Surrogate-model predictions

Task: estimate the ML-predicted HSE06 result for a nearest-neighbor pair of Zr on the Si site and Fe in place of one Si atom in alpha-quartz SiO2 in P3221.
Answer: binding energy (attraction positive) for Fe_Si(0) + Zr_Si(0) → Fe_Si–Zr_Si(0) 0.3 eV

Q: What does estimated HSE06 give for the first-neighbour pair formed by the As_Zr substitutional defect and Cu substituting for Zr in baddeleyite (ZrO2)?
A: The binding energy of the complex formed via As_Zr(+1) + Cu_Zr(0) → As_Zr–Cu_Zr(+1) is 0.63 eV.

Task: estimate the estimated HSE06 result for the Re_Hf substitutional defect immediately neighbouring the Fe-on-Hf substitution in polar orthorhombic HfO2.
Answer: complex binding energy for total charge -5 -0.58 eV

Task: estimate the ML-HSE06 result for an aluminum atom occupying a silicon site next to an aluminum atom occupying a silicon site in beta-Si3N4 in P63/m.
Answer: binding energy with pair and constituents neutral 0.31 eV

Q: What does surrogate HSE06 give for a nickel atom occupying a silicon site beside a Ge_Si substitution in silicon?
A: The binding energy with the Fermi level at mid-gap is 0.12 eV.

Q: What does ML-predicted HSE06 give for a nearest-neighbor pair of a K_i interstitial and a missing N atom in cubic BN?
A: The binding energy of the 0 complex is 3.18 eV.

Task: estimate the ML-predicted HSE06 result for vanadium in an interstitial position adjacent to P on the As site in GaAs.
Answer: binding energy E_b (Fermi level in the middle of the gap, isolated defects minus complex) 0.18 eV

Task: estimate the surrogate HSE06 result for Nb occupying one La site and the Mo-on-La substitution on neighbouring sites in hexagonal La2O3 in P-3m1.
Answer: pair binding energy (Mo_La(-2) + Nb_La(0) → Mo_La–Nb_La(-2)) 0.73 eV

Q: What does ML-predicted HSE06 give for the Zn-on-Y substitution paired with one Si atom in place of a host Y atom at nearest-neighbour distance in cubic Y2O3 in Ia-3?
A: The binding energy of the neutral pair is 4.7 eV.

Task: estimate the ML-predicted HSE06 result for substitutional Zn on the In site adjacent to K substituting for In in bixbyite In2O3.
Answer: charge-conserving binding energy for K_In(0) + Zn_In(0) → K_In–Zn_In(0) 1.36 eV

Q: What does ML-HSE06 give for a nearest-neighbor pair of a nitrogen atom at an interstitial site and an extra, interstitial chlorine atom in rutile SnO2?
A: The binding energy (positive if they attract) (Cl_i(+1) + N_i(-1) → Cl_i–N_i(0)) is 1.45 eV.

Task: estimate the ML-estimated HSE06 result for a nearest-neighbor pair of a missing C atom and P replacing a Si atom in 3C-SiC.
Answer: binding energy (positive if they attract) (between neutral defects) 1.38 eV